# Properties predicted by machine learning for real and hypothetical materials

ML-r²SCAN+U predicts that NiCoInO4 (No. 91) has an isochoric specific heat capacity (298 K) of 0.448 J g⁻¹ K⁻¹.